Estimated by a model fitted to DFT

## 4H-carborundum, complex formed by a tellurium-on-carbon substitution and a chlorine-on-carbon substitution (TeC–ClC)
ML-predicted HSE06 results
remark: shallow levels aren't counted
transition level above valence band (+1/0): 2.58 eV

## sinoite (disilicon dinitride oxide), complex formed by an interstitial manganese atom and an interstitial lithium atom (Mn<sub>i</sub>–Li<sub>i</sub>)
surrogate HSE06 results
binding energy (positive if they attract) (between neutral defects): 1.97 eV

## sapphire (aluminum(III) oxide), complex formed by an interstitial sodium atom and a gallium-on-oxygen substitution (Na<sub>i</sub>–Ga<sub>O</sub>)
ML-predicted HSE06 results
remark: shallow levels aren't counted
transition level above valence band (0/-1): 5.8 eV

## wurtzite zinc monoxide, complex formed by a germanium-on-zinc substitution and a carbon-on-zinc substitution (GeZn–CZn)
surrogate HSE06 results
binding energy (positive if they attract) (C_Zn(0) + Ge_Zn(0) → C_Zn–Ge_Zn(0)): 0.95 eV

## wurtzite aluminium nitride (P6<sub>3</sub>mc), complex formed by a lanthanum-on-aluminum substitution and a lanthanum-on-aluminum substitution (LaAl–LaAl)
ML-HSE06 results
binding energy (positive if they attract) (Fermi level at the valence band's top): -0.3 eV

## hafnium(IV) silicate (I4<sub>1</sub>/amd), complex formed by an interstitial nickel atom and a potassium-on-hafnium substitution (Ni<sub>i</sub>–K<sub>Hf</sub>)
ML-HSE06 results
remark: shallow levels aren't counted
transition level above valence band (-2/-3): 4.9 eV

## monoclinic zirconium(IV) oxide, complex formed by a tungsten-on-zirconium substitution and a fluorine-on-oxygen substitution (WZr–FO)
ML-estimated HSE06 results
binding energy (positive if they attract) (F_O(+1) + W_Zr(+2) → F_O–W_Zr(+3)): -0.38 eV

## YF3 (Pnma), Cd migration by the interstitial mechanism, orthorhombic, charge +2
ML-predicted r2SCAN results
migration barrier: 1.47 eV

## red copper oxide (Pn-3m), complex formed by a scandium-on-copper substitution and a chlorine-on-oxygen substitution (ScCu–ClO)
surrogate HSE06 results
remark: shallow levels aren't counted
transition level above valence band (+1/0): 1.41 eV

## 2H-moly disulfide (P6<sub>3</sub>/mmc), complex formed by an interstitial carbon atom and a fluorine-on-sulfur substitution (C<sub>i</sub>–F<sub>S</sub>)
ML-estimated HSE06 results
binding energy (positive if they attract) (F_S(0) + C_i(-1) → F_S–C_i(-1)): 1.76 eV

## bixbyite diindium trioxide (Ia-3), complex formed by a zirconium-on-indium substitution and a sulfur-on-oxygen substitution (ZrIn–SO)
ML-estimated HSE06 results
binding energy (positive if they attract) (S_O(+4) + Zr_In(+1) → S_O–Zr_In(+5)): -1.31 eV

## zinc blende cadmium(II) telluride, diffusion of the La<sub>Cd</sub>-Vac<sub>Cd</sub> complex, singly negative
ML-r2SCAN results
migration barrier: 1.66 eV

## zinc blende aluminium arsenide, diffusion of the Re<sub>Al</sub>-Vac<sub>Al</sub> complex, singly negative
ML-estimated r2SCAN results
migration barrier: 2.37 eV

## cassiterite (tin(IV) oxide), complex formed by a niobium-on-tin substitution and an iodine-on-oxygen substitution (NbSn–IO)
ML-estimated HSE06 results
binding energy (positive if they attract) (I_O(+3) + Nb_Sn(+1) → I_O–Nb_Sn(+4)): -0.55 eV

## C-type yttrium sesquioxide, complex formed by a phosphorus-on-yttrium substitution and a fluorine-on-oxygen substitution (PY–FO)
estimated HSE06 results
remark: shallow levels aren't counted
transition level below conduction band (+3/+1): 2.18 eV

## β-trisilicon tetranitride (P6<sub>3</sub>/m), complex formed by a gallium-on-nitrogen substitution and an aluminum-on-silicon substitution (GaN–AlSi)
ML-HSE06 results
remark: shallow levels aren't counted
transition level above valence band (+3/+2): 0.84 eV